| formula | theory | remark | result |
|---|---|---|---|
| amorphous La45Si43Y12 oxide | ML-hybrid DFT (HSE06) | a learned potential made the glass | predicted band gap including tail states 5.64 eV |
| titanium containing dissolved palladium at 550 kelvin | ML-DFT (r2SCAN) | - | intergranular segregation free energy -0.33 eV |
| a-W37Ge18Se45 (at.%) | ML-DFT (r2SCAN) | a learned potential made the glass | static dielectric constant 15.2 |
| monolayer GeSe on V(110) | ML-r²SCAN+rVV10 | - | work of adhesion W_adh for rigid separation 4.86 J/m^2 |